We take the ML-estimated lattice constant c of TlAgF6 (P4_12_12, no. 92) to be 12.51 Angstrom.
The ML-estimated energy gap of Ga1.06Fe0.94O3 equals 2.36 eV.
KZrNO5 sample notes — ML-estimated ΔH_f should be -2.0 eV/at..
The room-temperature ML-estimated shear modulus G in Sr3Y5Nb3O18 is 75 GPa.
The ML-estimated fundamental gap of Li2GeSeO6 is 5.26 electronvolts at ambient temperature.
As a reference point, Ga4CO4 (Cmc2_1, no. 36) has an ML-estimated enthalpy of formation of -1.66 eV atom⁻¹.
S4Co7Ge6 has a room-temperature ML-estimated enthalpy of formation from the elements of -0.37 eV atom⁻¹.
Bear in mind that Sr3Lu8P6O30 has an ML-estimated formation enthalpy of -3.4 eV/atom.
Key facts about ErAl3C3
• ML-estimated Poisson's ratio: 0.17
Likewise, Sb4Ge3O12 possesses an ML-estimated thermal conductivity of 1.12 W/(m K).
Room-temperature ML-estimated band gap of Ca5ZnO6: 5.57 electron volts
Ca0.97Zr0.9Ti0.52Si0.6O5, ML-estimated incompressibility: 258 gigapascals (RT)